Estimates, from a fitted model

compound | ML-estimated band gap [eV]
CuGaGd2S4: 2.13
Sb2IClO2: 2.50
In0.18Ga0.82As: 1.15
Rb2Hg3Se4 (Ibam): 1.98
Li1.85Cs0.15O: 5.75
Nd5Mg4RbSe12: 2.20
FeTe0.99S0.01: 0.55
AuNaCl3: 2.06
ZnLaCsSe3: 2.82
V2Ta2CaO11: 2.61
Hg2CdTe3: 0.24
SC2PbClN6O5: 3.97
Ta0.15Nb0.85TlSi3O9: 4.14
Ta3CsS2O12: 3.94
Cu3Lu2RbSe5: 1.70
GdTbO3: 5.38
In4Ga3O10: 3.33
K2Si2Hg4SeS8: 2.57
CuGa3Tl2Se6 (C2/c, #15): 1.63
Al10Li4H4O19: 7.63
BOBr (P21/c, #14): 6.22
MgSnAs2: 1.11
MnLa2Ge2S6O: 2.53
Zr2NiO5: 3.33
Zn0.31Mg0.69Ga2O4: 4.98
Sm(InS2)3: 1.11
SnNa2EuO4 (Ama2, #40): 2.37
TiAg3GaS4: 1.90
KBe2B0.75Fe0.25O3F2 (R32, #155): 4.37
AgMnP: 0.64
Sr2Ni0.9Zn0.1TeO6: 3.88
AgScEuS3: 1.78